Machine-learning estimates, not calculations

estimated HSE06 gives the S interstitial, q = +2 in ZrO2 (P42/nmc) (tetragonal) an activation energy for migration of 1.55 eV.